Rough figures, taken from calculations and perturbed at random

θ-Al2O3 [C2/m], N on O's site next to interstitial H | approximate HSE06 | E_bind (neutral defects, isolated defects minus complex): 4.12 eV
o-HfO₂ [Pca2₁, no. 29], complex of a carbon atom occupying an oxygen lattice site and a nitrogen atom occupying an oxygen lattice site | approximate HSE06 | trap level Et − Ev (-/3-): 3.99 eV